Machine-learning estimates

Crystal, Theory, Remark, Conduction band offset Ec(insulator) − Ec(semiconductor) [eV]
amorphous Sc0.9Si0.1N1.03 on GaN, ML-r2SCAN with hybrid band edges, a learned potential made the glass; this method failed a lab check, 0.4
1L-MoS2 channel with an amorphous P0.7La0.3O2.2 dielectric, ML-r2SCAN with hybrid band edges, a learned potential made the glass; this method failed a lab check, 3.5